ML-RPBE gives the cubic Cu4ThB(111) surface (#216) a RPBE-calculated adsorption energy E_ads for CH3 of 0.45 eV.

ML-r2SCAN meta-GGA gives the tetragonal AuCo2Ga16Er4Sr(100) surface (#123) a meta-GGA (r2SCAN) adsorption energy for *O of -1.78 eV.

ML-r2SCAN meta-GGA gives the (100) surface of PdS2 (Pa-3) an E_ads of CO (r2SCAN) of -0.48 eV.

ML-RPBE predicts that the cubic ZnCdBa2(111) surface (#225) has a RPBE-calculated adsorption energy E_ads for CO of -0.60 eV.

an ML model of the study of adsorption in HSE06+D4 (starting from r2SCAN's structures) gives the tetragonal Ti3Ge(110) surface (#86) an E_ads(O) from HSE06+D4 of -2.85 eV.

ML-r2SCAN meta-GGA predicts that the tetragonal InNb6Zr2(001) surface (#139) has a meta-GGA (r2SCAN) adsorption energy for *O of -2.69 eV.

an ML model of the study of adsorption in HSE06 (starting from r2SCAN's structures) predicts that the (001) surface of Fe3Sb2O4Br4 (P-1) has an O adsorption energy (HSE06) of 2.34 eV.

ML-r2SCAN meta-GGA predicts that the (101) surface of SrNiSi3 (I4mm) has a meta-GGA (r2SCAN) adsorption energy for *C of 2.73 eV.

an ML model of the study of adsorption in HSE06+D4 (starting from r2SCAN's structures) predicts that the orthorhombic ZnMo2Si2(112) surface (#71) has an E_ads(S) from HSE06+D4 of -2.05 eV.

ML-r2SCAN meta-GGA gives the (113) surface of LaNiCu2 (P4/nmm) a meta-GGA (r2SCAN) adsorption energy for *O of -2.18 eV.

ML-RPBE gives the tetragonal Hf5Se4(110) surface (#87) a RPBE-calculated adsorption energy E_ads for CO of -1.27 eV.

ML-RPBE predicts that the (0001) surface of CaSn4 (R-3m) has a RPBE-calculated adsorption energy E_ads for OH of -0.08 eV.